Machine-learning estimates, not calculations

Within ML-r2SCAN+rVV10, a hexagonal Li3As(10-10)/tetragonal Bi2O2Se(101) stack is found to have a separation work of 0.9 J/m2. Within ML-r2SCAN+rVV10, an α-MoGe2(101)/orthorhombic NiGe(001) stack is found to have a separation work of 3.2 J/m2. a CsCl-type TmTl(110)/tetragonal Mo3B2(100) stack was studied in ML-r2SCAN+rVV10, where its separation work equals 3.2 J/m2. Within ML-r2SCAN+rVV10, a cubic MgAl2O4(111)/orthorhombic SrCO3(001) stack is found to have a separation work of 2.1 J/m2.